Machine-learning estimates, not calculations

[surrogate r2SCAN+rVV10] I-4 Ni3P(110) on F-43m AlP(110) (remark: this method failed a lab check: work of separation): work of separation = 1.6 J/m²
[surrogate r2SCAN+rVV10] Al(111) on LaAlO3(10−14) (rhombohedral perovskite structure) (remark: this method failed a lab check: a work of adhesion's change between two substrates): work of separation = 1.25 J/m²
[surrogate r2SCAN+rVV10] P63/mmc Hf(0001) on P41212 SiO2(100) (remark: this method failed a lab check: work of separation): work of separation = 3.18 J/m²
[surrogate r2SCAN+rVV10] orthorhombic W2C(010)/tetragonal TiAl(001): work of separation = 5.39 J/m²